Rough figures, taken from calculations and perturbed at random.

Next is Te in place of N at the interface of Al0.25Ga0.75N on GaN(0001) (2.85×10¹⁴ per cm²), where approximate r2SCAN puts the impurity segregation energy (interface minus bulk GaN) at about -0.10 eV.
The approximate r2SCAN result for the E_seg (from bulk Si) of Li in an interfacial interstitial site of the GaP/Si(001) heterostructure (incorporated dose: 1.69x10^14 at/cm2) is 0.0 eV.
With approximate HSE06, the impurity segregation energy (interface minus bulk GaAs) for sulfur occupying the arsenic site at the boundary between the In0.25Ga0.75As layer and the underlying GaAs(001) (incorporated dose: 1.56x10^14 at/cm2) is about -0.11 eV.
What does approximate HSE06 give for the impurity segregation energy (interface minus bulk GaSb) of aluminum occupying the gallium site at the boundary between the InAs layer and the underlying GaSb(001) (incorporated dose: 1.33x10^14 at/cm2)? -0.08 eV.
The short answer is that the approximate r2SCAN impurity segregation energy (interface minus bulk AlAs) for the Si-on-Al or Si-on-Ga substitutional defect at the interface of AlAs on (001) GaAs (incorporated dose: 0.78x10^14 at/cm2) is about -0.01 eV.
In the case of Sc substituting for Al, Ga or In at the In0.5Al0.5As/In0.5Ga0.5As(001) interface (incorporated dose: 0.72x10^14 at/cm2), the impurity segregation energy (interface minus bulk In0.5Ga0.5As) from approximate r2SCAN is about -0.01 eV.
For interstitial H at the Ge/Si(111) interface (incorporated dose: 1.95x10^14 at/cm2), approximate r2SCAN gives the E_seg (from bulk Si) as 0.0 eV.
